Surrogate-model predictions

formula & theory & remark & work of interfacial separation [J m-2] \\
\hline
PrMg$_2$(110) [Fd$\bar{3}$m] grown on InGaSb$_2$(112) [P$\bar{4}$m2] [zincblende (110)] & ML-predicted r²SCAN+rVV10 & this method failed a lab check: work of separation & 1.96 \\
Hf(0001) [P6$_3$/mmc] grown on MoTe$_2$(0001) [P6$_3$/mmc] & ML-predicted r²SCAN+rVV10 & this method failed a lab check: work of separation & 1.62 \\